Estimated by a model fitted to DFT

β-Ga2O3, nearest-neighbour pair of an extra Co atom between lattice sites and Be on the Ga sublattice
functional: surrogate HSE06
binding energy (positive if they attract) (Be_Ga(-1) + Co_i(+1) → Be_Ga–Co_i(0)): 1.05 eV

crystalline InGaZnO4, with Ga and Zn ordered in rows, nearest-neighbour configuration of Sn at a site normally held by Ga and the Ti_Ga substitutional defect
functional: surrogate HSE06
reaction energy gain for Sn_Ga(+1) + Ti_Ga(+1) → Sn_Ga–Ti_Ga(+2): -0.29 eV

HfZrO4 in Pc, Fe on Hf's site next to La on Zr's site, an ordered alloy
functional: estimated HSE06
complex binding energy, Fe_Hf(-1) + La_Zr(-1) → Fe_Hf–La_Zr(-2): 0.07 eV

β-Si3N4, scandium at a silicon site paired with substitutional zirconium on the silicon sublattice
functional: ML-HSE06
association energy for Sc_Si(-1) + Zr_Si(-1) → Sc_Si–Zr_Si(-2): -0.43 eV

bulk 2H-WSe2, 1NN complex of the Re-on-W substitution with substitutional Na on the W site
functional: ML-estimated HSE06
binding energy, neutral complex from neutral partners: 1.61 eV

alpha-Al2O3 in R-3c, interstitial Cu paired with a Cu atom at an interstitial site
functional: ML-estimated HSE06
energy lowering upon pairing, Cu_i(+2) + Cu_i(+3) → Cu_i–Cu_i(+5): -1.57 eV

zinc-blende GaP, one Ti atom in place of a host Ga atom directly beside Ti on the Ga sublattice
functional: ML-predicted HSE06
binding energy when E_F lies at the valence band's top: -0.28 eV

quartz (SiO2) in P3221, nearest-neighbour pair of the K_i defect and As at a site normally held by Si
functional: ML-HSE06
binding energy (positive if they attract) (As_Si(+1) + K_i(+1) → As_Si–K_i(+2)): -1.13 eV

alpha-SnO in P4/nmm, nearest-neighbor pair of an extra, interstitial Cr atom and substitutional F on the O sublattice
functional: estimated HSE06
binding energy (positive if they attract) (F_O(+1) + Cr_i(+2) → F_O–Cr_i(+3)): -0.37 eV

wurtzite ZnO, Ag on Zn's site next to As on O's site
functional: ML-predicted HSE06
energy lowering upon pairing, Ag_Zn(+1) + As_O(+1) → Ag_Zn–As_O(+2): 2.1 eV

cuprite Cu2O, C at an O site next to N in place of one O atom
functional: ML-estimated HSE06
energy gain upon C_O(-1) + N_O(-1) → C_O–N_O(-2): -0.23 eV

wurtzite AlN, 1NN complex of K on the Al sublattice with a single Ti atom replacing Al
functional: estimated HSE06
energy gain upon K_Al(+1) + Ti_Al(+1) → K_Al–Ti_Al(+2): 0.13 eV

baddeleyite-type HfO2, N_O-Sn_Hf pair
functional: surrogate HSE06
fixed-charge binding energy (q = +3): 0.59 eV

4H-SiC, complex of Cr on the C site and Ge at a Si site
functional: ML-HSE06
fixed-charge binding energy for Cr_C(0) + Ge_Si(0) → Cr_C–Ge_Si(0): 0.12 eV

cubic BAs in F-43m, germanium replacing a boron atom paired with a vacant arsenic site
functional: estimated HSE06
binding energy (positive if they attract) (Fermi level at the valence band's top): 0.92 eV

elemental silicon, pair made of a substitutional vanadium impurity and an interstitial chromium atom
functional: surrogate HSE06
binding energy (positive if they attract) (vanadium_Si(-1) + Cr_i(+1) → vanadium_Si–Cr_i(0)): 1.21 eV

In0.5Ga0.5As, with In and Ga in alternate (001) planes (the real alloy is mostly random), nearest-neighbour configuration of a single Ge atom replacing In and Cl at a site normally held by As
functional: ML-estimated HSE06
energy released by the reaction Cl_As(0) + Ge_In(+1) → Cl_As–Ge_In(+1): 0.38 eV

diamond-cubic Ge in Fd-3m, substitutional Sn on the Ge site in the first coordination shell of the Ni_i defect
functional: surrogate HSE06
reaction energy gain for Sn_Ge(0) + Ni_i(0) → Sn_Ge–Ni_i(0): -0.03 eV

tetragonal SrTiO3, N at a site normally held by O immediately neighbouring Re substituting for Ti
functional: estimated HSE06
complex binding energy for total charge +1: 0.42 eV

cubic Y2O3 in Ia-3, 1NN complex of Si at a site normally held by Y with the As-on-O substitution
functional: surrogate HSE06
binding energy (positive if they attract) (As_O(+3) + Si_Y(+1) → As_O–Si_Y(+4)): 1.83 eV

Si2N2O in Cmc21, complex of zirconium replacing a silicon atom and a vacant nitrogen site
functional: ML-estimated HSE06
complex binding energy, Zr_Si(-2) + v_N(-1) → Zr_Si–v_N(-3): 1.01 eV

zinc-blende AlAs, Zn substituting for Al next to a Zr atom occupying an Al site
functional: ML-predicted HSE06
pair binding energy at total charge 0: 0.4 eV

rutile SnO2, 1NN complex of the K_Sn substitutional defect with a single Sb atom replacing Sn
functional: ML-HSE06
binding energy for K_Sn(+1) + Sb_Sn(+1) → K_Sn–Sb_Sn(+2): 0.08 eV

anatase TiO2, Sb atom occupying a Ti site beside C at a Ti site
functional: ML-HSE06
energy released by the reaction C_Ti(+1) + Sb_Ti(+1) → C_Ti–Sb_Ti(+2): 0.15 eV